Task: estimate the ML-r²SCAN+rVV10 shifted to the HSE06 gap result for C4H7AsO2Te2 (Fdd2).
Answer: refractive index at 589 nm 2.43

Task: estimate the ML-r²SCAN+rVV10 shifted to the HSE06 gap result for I6InNaSr2 (R3).
Answer: refractive index at 589 nm 2.03

Q: What does ML-r²SCAN+rVV10 shifted to the HSE06 gap give for Ti2Sn4H27C33Se6Cl3 (P-1)?
A: The refractive index at 589 nm is 2.28.

Q: What does ML-r²SCAN+rVV10 shifted to the HSE06 gap give for Bi3Cl4LaO4 (Amm2)?
A: The refractive index at 589 nm is 2.31.

Task: estimate the ML-r²SCAN shifted to the HSE06 gap+SOC result for Al4B6O15 (C2/c).
Answer: refractive index at 589 nm 1.63

Task: estimate the ML-r²SCAN shifted to the HSE06 gap result for BaAu3GaS4 (P-1).
Answer: refractive index at 589 nm 2.73

Task: estimate the ML-r²SCAN shifted to the HSE06 gap result for HfF4 (hafnium fluoride) (I41/amd).
Answer: refractive index at 589 nm 1.58

Q: What does ML-r²SCAN+rVV10 shifted to the HSE06 gap give for OsRuS4 (P21/c)?
A: The refractive index at 589 nm is 4.22.

Task: estimate the ML-r²SCAN+U shifted to the HSE06 gap result for GaO3Rb (P21/c).
Answer: refractive index at 589 nm 1.62

Task: estimate the ML-r²SCAN+U shifted to the HSE06 gap result for Fe3Li3RbSe6 (P4/m).
Answer: refractive index at 589 nm 2.93

Q: What does ML-r²SCAN shifted to the HSE06 gap give for BaCu2F8 (P-1)?
A: The refractive index at 589 nm is 1.79.

Task: estimate the ML-r²SCAN shifted to the HSE06 gap result for NaHf3H7Se2O10 (Cm).
Answer: refractive index at 589 nm 1.84

Q: What does ML-r²SCAN+rVV10 shifted to the HSE06 gap give for Cs2AgCl7 (I4/mmm)?
A: The refractive index at 589 nm is 2.71.

Task: estimate the ML-r²SCAN shifted to the HSE06 gap result for Ca2O6Rb2U (C2/m).
Answer: refractive index at 589 nm 1.80

Q: What does ML-r²SCAN+rVV10 shifted to the HSE06 gap give for AlSbTe (R-3m)?
A: The refractive index at 589 nm is 3.55.

Q: What does ML-r²SCAN shifted to the HSE06 gap+SOC give for NaSH·H2O (C2/m)?
A: The refractive index at 589 nm is 1.66.

Q: What does ML-r²SCAN shifted to the HSE06 gap give for Ga2HfO6Sr (P1)?
A: The refractive index at 589 nm is 1.91.

Q: What does ML-r²SCAN+U shifted to the HSE06 gap give for Co2F8FeRb (Cmmm)?
A: The refractive index at 589 nm is 1.57.

Q: What does ML-r²SCAN+U give for NiO13V4Zn3 (Cmce)?
A: The refractive index at 589 nm is 2.42.

Q: What does ML-r²SCAN shifted to the HSE06 gap give for BiLiS3Sr (Cmcm)?
A: The refractive index at 589 nm is 2.97.

Task: estimate the ML-r²SCAN+U shifted to the HSE06 gap result for BaW2(PO4)3 (Imm2).
Answer: refractive index at 589 nm 1.77

Task: estimate the ML-r²SCAN shifted to the HSE06 gap result for Cu4LaMg3Na3O6 (P1).
Answer: refractive index at 589 nm 2.57

Q: What does ML-r²SCAN shifted to the HSE06 gap give for KTaS3 (C2/m)?
A: The refractive index at 589 nm is 3.28.

Task: estimate the ML-r²SCAN+rVV10 shifted to the HSE06 gap result for C7H12Cl3PAu4 (P-1).
Answer: refractive index at 589 nm 2.13

Task: estimate the ML-r²SCAN+rVV10 shifted to the HSE06 gap result for NbO4V (Pm).
Answer: refractive index at 589 nm 2.50

Q: What does ML-r²SCAN shifted to the HSE06 gap give for Sr2AuO2F (R-3m)?
A: The refractive index at 589 nm is 1.97.

Task: estimate the ML-r²SCAN+U+rVV10 shifted to the HSE06 gap result for Cl6KLuV (P-31c).
Answer: refractive index at 589 nm 1.71

Task: estimate the ML-r²SCAN shifted to the HSE06 gap result for As2O8Pt3 (P-1).
Answer: refractive index at 589 nm 2.31

Task: estimate the ML-r²SCAN shifted to the HSE06 gap result for CeSF (cerium fluorosulfide) (P4/nmm).
Answer: refractive index at 589 nm 2.42

Task: estimate the ML-r²SCAN shifted to the HSE06 gap result for Ba9Cd4O16Sr3 (Pnma).
Answer: refractive index at 589 nm 2.03

Q: What does ML-r²SCAN shifted to the HSE06 gap+SOC give for Cl4Na2Pb (Cmmm)?
A: The refractive index at 589 nm is 1.84.

Task: estimate the ML-r²SCAN shifted to the HSE06 gap result for VO2F (Pca21).
Answer: refractive index at 589 nm 2.30